Neural-network predictions for possibly hypothetical materials (not simulated directly).

| formula | symmetry | method | lowest volume plasmon energy Ep [eV] |
|---|---|---|---|
| Tl3InPt2S2 | Pmn2_1, no. 31 | ML-r²SCAN+rVV10 | 13.2 |
| Y12Ni5Sn | Immm | ML-r2SCAN meta-GGA | 12.8 |
| LaCu3As2 | C2/m, no. 12 | ML-r2SCAN meta-GGA | 14.8 |
| Ni5Al2Sb | Immm, no. 71 | ML-r2SCAN meta-GGA | 17.7 |
| La5Ir4GaAl15 | I4mm, no. 107 | ML-r2SCAN meta-GGA | 14.2 |
| Y6RuTe5 | C2/m, no. 12 | ML-r²SCAN+rVV10 | 15.4 |
| Ti5Nb6Ni2Ge | Immm, no. 71 | ML-r2SCAN meta-GGA | 18.3 |
| Zr5SiB2 | I4/mcm, no. 140 | ML-r2SCAN meta-GGA | 18.2 |